Rough figures, taken from calculations and perturbed at random.

For a vertical In2Se3-tet/GaSe heterostructure of monolayers, the conduction band offset ΔEc (positive if lower in GaSe) at the approximate r2SCAN+rVV10 with HSE06 band edges level of theory is about -0.6 eV.
The approximate r2SCAN+rVV10 with HSE06 band edges functional places the conduction band offset ΔEc (positive if lower in phosphorene) for Bi2Te2S on phosphorene at about -1.4 eV.
At the approximate r2SCAN+rVV10 with HSE06 band edges level, the conduction band offset ΔEc (positive if lower in GeBi2Te4) for Bi2Te2S on GeBi2Te4 is 0.35 eV.
Checked the approximate r2SCAN+rVV10 with HSE06 band edges conduction band offset ΔEc (positive if lower in GeI2) for a vertical Bi2Se3/GeI2 heterostructure of monolayers and got about -1.45 eV.
The conduction band offset ΔEc (positive if lower in SbI3) obtained with approximate r2SCAN+rVV10 with HSE06 band edges for a vertical WS2/SbI3 heterostructure of monolayers is about -0.2 eV.
